Task: estimate the ML-r²SCAN result for Mn2V6Si2Rh4Au in Pnma.
Answer: incompressibility 173 GPa

Task: estimate the ML-r²SCAN result for a stack with a mixed oxide of bismuth (50%) and tin (50%) between amorphous SiO2 and amorphous HfO2 at a coverage of 3.6×10¹⁴ cations/cm² (remark: a learned potential made the glass; this method failed a lab check; the HfO2 is largely crystalline).
Answer: shift in threshold voltage -0.371 V

Task: estimate the ML-r²SCAN+rVV10 with HSE06 band edges result for the La2SiO5(100)–V(110) interface.
Answer: barrier height ΦBn 1.66 eV

Q: What does ML-r²SCAN give for MoAgGe2 in P4/nmm?
A: The estimated Eg is 0.00 eV.

Q: What does ML-r²SCAN+rVV10 give for WSi2(001) on a Ni3Se2(10-11) substrate, lattice match 2 (remark: this method failed a lab check)?
A: The W_sep is 1.99 J/m2.

Q: What does ML-r²SCAN give for tetragonal LuCoAl5 in No. 123?
A: The shear modulus is 84 GPa.

Q: What does ML-r²SCAN give for trigonal Sr6PdAg in No. 163?
A: The enthalpy of formation is -0.23 eV/atom.

Task: estimate the ML-r²SCAN result for a film of Zr3Co on In2AsP(001).
Answer: interface energy E_int -1.08 J/m2

Task: estimate the ML-HSE06 + SOC result for In0.3125Ga0.6875Sb/In0.9375Al0.0625As0.8125Sb0.1875 on GaSb(001) (remark: this method failed a lab check).
Answer: valence band offset (In0.3125Ga0.6875Sb relative to In0.9375Al0.0625As0.8125Sb0.1875) 0.54 eV

Q: What does ML-r²SCAN give for rhombohedral Cs2Ti(IO3)6 in No. 148?
A: The enthalpy of formation is -0.91 eV/atom.

Task: estimate the ML model of a dielectric-dependent hybrid + SOC result for the Ba0.5Ca0.5ZrO3/KNbO3 interface, (001) orientation, at the in-plane lattice constant of PbZrO3 (remark: this method failed a lab check).
Answer: conduction band offset (KNbO3 relative to Ba0.5Ca0.5ZrO3) -2.21 eV

Q: What does ML-r²SCAN give for trigonal Hf3MnV7Ag7B14 in No. 149?
A: The bare plasma frequency ωpl is 2.35 eV.